Surrogate-model predictions

bixbyite In2O3, Ti at an In site beside substitutional S on the O sublattice
functional: surrogate HSE06
energy released by the reaction S_O(+2) + Ti_In(+1) → S_O–Ti_In(+3): -0.32 eV

4H-SiC in P63mc, Mg on C's site next to N on Si's site
functional: ML-predicted HSE06
defect-pair binding energy for Mg_C(0) + N_Si(+1) → Mg_C–N_Si(+1): 2.91 eV

α-quartz SiO2, nearest-neighbour configuration of one As atom in place of a host Si atom and Te occupying one O site
functional: ML-HSE06
remark: shallow levels aren't counted
transition level above valence band (+3/+2): 0.15 eV

quartz-type GeO2, C substituting for O paired with Y in place of one Ge atom
functional: estimated HSE06
binding energy evaluated at the conduction band's bottom: -1.36 eV

diamond cubic Si in Fd-3m, S on Si's site next to interstitial vanadium (V, which isn't a vacancy)
functional: ML-predicted HSE06
binding energy (positive if they attract) (between neutral defects): 1.65 eV

α-Al2O3, Cl_i interstitial beside an Ag atom occupying an Al site
functional: ML-predicted HSE06
fixed-charge binding energy for Ag_Al(-2) + Cl_i(+1) → Ag_Al–Cl_i(-1): 1.64 eV

rock-salt MgO, Ge(Mg) diffusing via V(Mg), q = 0
functional: ML-HSE06
diffusion barrier: 2.57 eV

In0.5Ga0.5As, with In and Ga in alternate (001) planes (the real alloy is mostly random), Na interstitial adjacent to one Ca atom in place of a host In atom
functional: surrogate HSE06
pair binding energy for a Fermi level at the conduction band's bottom: 0.39 eV

cubic Sc2O3 in Ia-3, C_Sc substitution paired with Mg substituting for Sc
functional: ML-estimated HSE06
binding energy for C_Sc(+1) + Mg_Sc(-1) → C_Sc–Mg_Sc(0): 0.61 eV

cuprite Cu2O, Mn interstitial with charge 0
functional: surrogate r2SCAN
energy barrier for diffusion (excluding formation): 0.28 eV

hexagonal La2O3 in P-3m1, nearest-neighbour configuration of the H_i defect and a single W atom replacing La
functional: estimated HSE06
binding energy (positive if they attract) (W_La(+1) + H_i(+1) → W_La–H_i(+2)): 0.55 eV

rutile SnO2 in P42/mnm, Ag on Sn's site next to Y on Sn's site
functional: estimated HSE06
binding energy evaluated at the conduction band's bottom: -1.06 eV

monoclinic ZrO2, Na on the Zr sublattice directly beside the B-on-Zr substitution
functional: estimated HSE06
binding energy (positive if they attract) (B_Zr(-1) + Na_Zr(-3) → B_Zr–Na_Zr(-4)): 0.23 eV

monoclinic HfO2, Ag_Hf-C_O complex
functional: ML-estimated HSE06
energy lowering upon pairing, Ag_Hf(-3) + C_O(0) → Ag_Hf–C_O(-3): 0.98 eV

cubic diamond (C), P on the C site next to a Fe atom at an interstitial site
functional: ML-estimated HSE06
binding energy (positive if they attract) (P_C(+1) + Fe_i(+1) → P_C–Fe_i(+2)): -1.23 eV

SiGe, interstitial Cu in the -1 charge state, ordered zinc-blende
functional: surrogate HSE06
diffusion barrier: 0.63 eV